Estimated by a model fitted to DFT

Task: estimate the ML-estimated HSE06 result for a manganese interstitial next to interstitial nickel in silicon (remark: shallow levels aren't counted).
Answer: thermodynamic charge transition level (+1/0) from the valence band 0.94 eV

Task: estimate the ML-predicted HSE06 result for Ga on O's site next to a vacancy of Be in wurtzite BeO (space group P63mc) (remark: shallow levels aren't counted).
Answer: transition level above valence band (-1/-2) 5.65 eV

Task: estimate the ML-predicted HSE06 result for C on the O site paired with C on the O site in hexagonal La2O3 (space group P-3m1) (remark: shallow levels aren't counted).
Answer: thermodynamic charge transition level (+8/+6) from the valence band 1.37 eV

Q: What does ML-estimated HSE06 give for C substituting for Se next to Mg in place of one W atom in bulk 2H-WSe2 (remark: shallow levels aren't counted)?
A: The location of ε(-1/-2) above the valence band edge is 0.83 eV.

Task: estimate the estimated HSE06 result for the B_Zn-Cr_i pair in B4 ZnO (remark: shallow levels aren't counted).
Answer: +3/+2 level, VBM-referenced 1.08 eV

Task: estimate the ML-predicted HSE06 result for Hf occupying one Ti site adjacent to an empty O lattice site in rutile TiO2 (remark: shallow levels aren't counted).
Answer: transition level above valence band (+2/+1) 3.11 eV

Task: estimate the surrogate HSE06 result for Se substituting for O in the first coordination shell of the Nb_Hf substitutional defect in monoclinic HfO2 (remark: shallow levels aren't counted).
Answer: ε(+1/0) − E_V 3.68 eV

Q: What does surrogate HSE06 give for the Sb_C substitutional defect and substitutional Be on the C site side by side in C (space group Fd-3m) (remark: shallow levels aren't counted)?
A: The transition level for 0/-1 relative to the VBM is 2.79 eV.

Task: estimate the ML-estimated HSE06 result for the 1NN complex of Ti occupying one Si site with a single C atom replacing N in sinoite (Si2N2O) (remark: shallow levels aren't counted).
Answer: transition level above valence band (-2/-3) 6.49 eV

Task: estimate the estimated HSE06 result for substitutional In on the Hf site paired with C occupying one Hf site at nearest-neighbour distance in HfSiO4 (space group I41/amd) (remark: shallow levels aren't counted).
Answer: transition level for 0/-1 relative to the VBM 1.12 eV

Q: What does estimated HSE06 give for a complex of substitutional Mg on the Ga sublattice and Sr at a Ga site in monoclinic Ga2O3 (remark: shallow levels aren't counted)?
A: The 0/-1 charge-state transition energy above the VBM is 1.17 eV.

Task: estimate the estimated HSE06 result for Au on Ge's site next to In on Ge's site in diamond-cubic Ge (remark: shallow levels aren't counted).
Answer: thermodynamic -1/-2 level above the valence band 0.5 eV

Q: What does ML-HSE06 give for Mg replacing a B atom beside F in place of one N atom in hexagonal BN (remark: shallow levels aren't counted)?
A: The transition level above valence band (+1/0) is 3.79 eV.

Task: estimate the ML-predicted HSE06 result for Cl on O's site next to interstitial Co in rutile SnO2 (space group P42/mnm) (remark: shallow levels aren't counted).
Answer: E(+4/+3) − E_VBM 0.15 eV

Task: estimate the ML-estimated HSE06 result for Sc at an Al site next to Se replacing an O atom in rhombohedral LaAlO3 (remark: shallow levels aren't counted).
Answer: +2/0 ionization level above the VBM 1.42 eV

Task: estimate the ML-HSE06 result for oxygen in place of one nitrogen atom beside substitutional beryllium on the silicon sublattice in β-Si3N4 (remark: shallow levels aren't counted).
Answer: transition level above valence band (0/-1) 0.53 eV

Task: estimate the estimated HSE06 result for a Li atom at an interstitial site beside Zr replacing an Al atom in theta-Al2O3 (remark: shallow levels aren't counted).
Answer: transition level above valence band (+1/0) 4.97 eV

Q: What does estimated HSE06 give for the first-neighbour pair formed by S on the O sublattice and P on the Ge sublattice in alpha-quartz GeO2 (space group P3121) (remark: shallow levels aren't counted)?
A: The position of the +3/+1 level above the VBM is 0.73 eV.

Task: estimate the estimated HSE06 result for a complex of the Cu_Si substitutional defect and the S-on-O substitution at nearest-neighbour separation in α-quartz SiO2 (remark: shallow levels aren't counted).
Answer: ε(+3/+2) above the valence band maximum 0.56 eV

Q: What does ML-HSE06 give for an interstitial Ga atom with a single H interstitial as its nearest neighbour in hexagonal GaN (remark: shallow levels aren't counted)?
A: The +4/+2 charge-state transition energy above the VBM is 0.91 eV.

Task: estimate the ML-predicted HSE06 result for a W atom occupying a Ga site beside Cu on the Ga site in zinc-blende GaAs (space group F-43m) (remark: shallow levels aren't counted).
Answer: (0/-1) level measured from the valence band maximum 0.78 eV

Q: What does surrogate HSE06 give for Te at a site normally held by O in the first coordination shell of a vacancy left by a missing In atom in InGaZnO4 (space group P2/m) (an ordered alloy) (remark: shallow levels aren't counted)?
A: The thermodynamic charge transition level (0/-1) from the valence band is 1.94 eV.

Q: What does ML-HSE06 give for a nearest-neighbor pair of a Ge atom occupying a Ga site and As replacing a Ga atom in CuAu-I ordered InGaAs2 (space group P-4m2) (an ordered alloy) (remark: shallow levels aren't counted)?
A: The ε(+3/+2) referenced to the valence band edge is 0.06 eV.

Q: What does ML-estimated HSE06 give for P at a site normally held by S with substitutional Ga on the Mo site as its nearest neighbour in 2H-MoS2 (space group P63/mmc) (remark: shallow levels aren't counted)?
A: The ε(0/-1) referenced to the valence band edge is 0.23 eV.

Task: estimate the surrogate HSE06 result for the Mg_Zr-Be_i complex in zircon (ZrSiO4) (remark: shallow levels aren't counted).
Answer: +1/0 level, VBM-referenced 0.21 eV

Q: What does ML-estimated HSE06 give for As substituting for Si next to S in place of one C atom in 4H-SiC (remark: shallow levels aren't counted)?
A: The transition level above valence band (+2/+1) is 1.52 eV.

Q: What does ML-estimated HSE06 give for N substituting for O adjacent to one Ca atom in place of a host Zr atom in Hf0.5Zr0.5O2 in hafnia's polar orthorhombic form, with Hf and Zr in alternate (001) planes (remark: shallow levels aren't counted)?
A: The location of ε(+1/0) above the valence band edge is 2.16 eV.

Q: What does ML-predicted HSE06 give for interstitial O beside substitutional N on the As sublattice in zinc-blende BAs (remark: shallow levels aren't counted)?
A: The energy of the 0/-1 transition above the valence band top is 1.62 eV.

Q: What does estimated HSE06 give for Sn on the Zr site beside Fe on the Zr site in monoclinic ZrO2 (remark: shallow levels aren't counted)?
A: The transition level above valence band (-1/-2) is 3.34 eV.

Task: estimate the surrogate HSE06 result for a Sc_Al substitution beside nitrogen at an aluminum site in wurtzite AlN (remark: shallow levels aren't counted).
Answer: transition level above valence band (0/-1) 3.11 eV

Task: estimate the ML-HSE06 result for a nearest-neighbor pair of a manganese atom at an interstitial site and cadmium replacing a magnesium atom in rock-salt MgO (remark: shallow levels aren't counted).
Answer: location of ε(+2/+1) above the valence band edge 3.11 eV